Estimates from a network trained on simulations for materials that may not exist

Formula, Space group, Method, Remark, Highest zone-center phonon frequency [cm-1]
CaCu₃V₄O₁₂, R3̄, ML-r2SCAN+U, without LO-TO splitting, 737